Q: What does ML-r²SCAN with spin–orbit coupling give for C12H16Cd5Cl2Br28O2 [P-1]?
A: The linear spin-splitting coefficient of the conduction band is 0.0000 eV Å.

Q: What does ML-r²SCAN with spin–orbit coupling give for Pt₂Y₂S₇ [Fd-3m, no. 227]?
A: The linear spin-splitting coefficient of the conduction band is 0.0000 eV Å.

Q: What does ML-r²SCAN with spin–orbit coupling give for CaSiC₂O₆ [R-3, no. 148]?
A: The linear spin-splitting coefficient of the conduction band is 0.0000 eV Å.

Task: estimate the ML-r²SCAN with spin–orbit coupling result for Al₃Na₆Rb₆AtH₂₀ [Cc, no. 9].
Answer: linear spin-splitting coefficient of the conduction band 0.0838 eV Å

Q: What does ML-r²SCAN with spin–orbit coupling give for C2H3O3PPb [R-3]?
A: The linear spin-splitting coefficient of the conduction band is 0.0000 eV Å.

Task: estimate the ML-r²SCAN with spin–orbit coupling result for NiCoLi₃P₂S₈ [Pnma, no. 62].
Answer: linear spin-splitting coefficient of the conduction band 0.0000 eV Å

Q: What does ML-r²SCAN with spin–orbit coupling give for Cs₂GeOSeS [C2/m, no. 12]?
A: The linear spin-splitting coefficient of the conduction band is 0.0000 eV Å.

Q: What does ML-r²SCAN with spin–orbit coupling give for Zn₂BaN₂ [I4/mcm, no. 140]?
A: The linear spin-splitting coefficient of the conduction band is 0.0000 eV Å.

Q: What does ML-r²SCAN with spin–orbit coupling give for K₄TeH₄SeS₂ [Pm, no. 6]?
A: The linear spin-splitting coefficient of the conduction band is 0.1036 eV Å.

Q: What does ML-r²SCAN with spin–orbit coupling give for ZrPb₂F₈ [Pmn2₁, no. 31]?
A: The linear spin-splitting coefficient of the conduction band is 0.2596 eV Å.

Q: What does ML-r²SCAN with spin–orbit coupling give for RbHf2(AsO4)3 [R-3c]?
A: The linear spin-splitting coefficient of the conduction band is 0.0000 eV Å.

Q: What does ML-r²SCAN with spin–orbit coupling give for In₂Cl₃ [C2/m, no. 12]?
A: The linear spin-splitting coefficient of the conduction band is 0.0000 eV Å.